Calculated results with some random noise added

Formula & Symmetry & Case & Method & Remark & Result \\
\hline
ordered ferroelectric Hf$_{0.5}$Zr$_{0.5}$O$_{2}$ & Pc, monoclinic & Fe$_{\mathrm{i}}$ migration, +3 charge state, unpaired electrons: 1 & approximate r²SCAN & If the spin changes on the way, to 3 unpaired electrons, the barrier in r2SCAN in the smaller cell could be as low as 2.37 eV; If the spin changes on the way, to 5 unpaired electrons, the barrier in r2SCAN could be as low as 2.23 eV; If the spin changes on the way, to 5 unpaired electrons, the barrier in HSE06 could be as low as 2.06 eV & migration energy along [1 0 0] 2.82 eV \\
fluorite-type calcium fluoride & Fm$\bar{3}$m, cubic & O$_{\mathrm{i}}$ migration, -2 charge state & approximate r²SCAN & In r2SCAN a form with the displaced host atom further from the guest, or the host further rearranged, lies up to 0.1 eV below the lowest compact form & E$_{mig}$ for 3D diffusion 1.1 eV \\
bixbyite indium oxide & Ia$\bar{3}$, cubic & Pt$_{\mathrm{i}}$ migration, +2 charge state & approximate r²SCAN & r2SCAN's barrier changed by +0.32 eV from the smaller supercell to the larger, so it may not be converged in the cell's size & E$_{mig}$ for 3D diffusion 1.38 eV \\
hexagonal lanthanum oxide & P$\bar{3}$m1, trigonal & vacancy-assisted diffusion of substitutional boron on lanthanum sites, -3 charge state & approximate r²SCAN & - & migration barrier in the (0 0 1) plane 1.43 eV \\
3C-silicon carbide & F$\bar{4}$3m, cubic & vacancy-assisted diffusion of substitutional aluminum on silicon sites, -2 charge state, unpaired electrons: 3 & approximate HSE & The lowest form has the vacancy as far from the guest as the definition allows, so they may repel, and be kept together only by the definition; If the spin changes on the way, to 1 unpaired electrons, the barrier in r2SCAN could be as low as 3.68 eV; If the spin changes on the way, to 1 unpaired electrons, the barrier in HSE06 could be as low as 3.61 eV & E$_{mig}$ for 3D diffusion 3.79 eV \\
wurtzite aluminum nitride & P6$_{3}$mc, hexagonal & vacancy-assisted diffusion of substitutional carbon on nitrogen sites, +2 charge state & approximate r²SCAN & - & migration barrier in the (0 0 1) plane 3.52 eV \\
zinc blende gallium antimonide & F$\bar{4}$3m, cubic & Ar$_{\mathrm{i}}$ migration, neutral & approximate HSE & - & E$_{mig}$ for 3D diffusion 1.74 eV \\
polar orthorhombic hafnium oxide & Pca2$_{1}$, orthorhombic & H$_{\mathrm{i}}$ migration, +1 charge state & approximate r²SCAN & - & migration energy along [0 0 1] 0.68 eV \\
rutile titanium dioxide & P4$_{2}$/mnm, tetragonal & Fe$_{\mathrm{i}}$ migration, +3 charge state, unpaired electrons: 3 & approximate r²SCAN & The test that the top is a first-order saddle didn't settle; If the spin changes on the way, to 5 unpaired electrons, the barrier in r2SCAN could be as low as 0.20 eV; In HSE06 the form with 5 unpaired electrons is 0.30 eV lower, and its own barrier is 0.24 eV & migration energy along [0 0 1] 0.74 eV \\
Ni & Fm-3m & Cu migration by the vacancy mechanism, fcc, on Ni's site, paired with a vacancy of Ni & approximate r²SCAN & - & E$_{mig}$ for 3D diffusion 1.55 eV \\
zinc blende boron arsenide & F$\bar{4}$3m, cubic & Br$_{\mathrm{i}}$ migration, -1 charge state & approximate HSE & - & E$_{mig}$ for 3D diffusion 1.22 eV \\
diamond-cubic carbon & Fd$\bar{3}$m, cubic & vacancy-assisted diffusion of substitutional antimony on carbon sites, -1 charge state & approximate r²SCAN & r2SCAN's barrier changed by -0.91 eV from the smaller supercell to the larger, so it may not be converged in the cell's size & E$_{mig}$ for 3D diffusion 10.04 eV \\